Surrogate-model predictions

## bixbyite In<sub>2</sub>O<sub>3</sub> (space group #206), Vac<sub>O</sub>–Ta<sub>In</sub> complex
ML-HSE results
remark: shallow levels aren't counted
transition level above valence band (+4/+2): 2.09 eV

## beta-Ga<sub>2</sub>O<sub>3</sub> (space group #12), Li<sub>i</sub>–Re<sub>Ga</sub> complex
ML-HSE results
remark: shallow levels aren't counted
transition level above valence band (+3/+2): 2.13 eV

## cubic BAs, Ti<sub>B</sub>–Sc<sub>B</sub> complex
ML-predicted HSE results
binding energy (positive if they attract) (between neutral defects): 0.1 eV

## GaSb, vanadium at an interstitial site complexed with Ta on the Ga site
surrogate HSE results
remark: shallow levels aren't counted
transition level above valence band (+1/0): 0.59 eV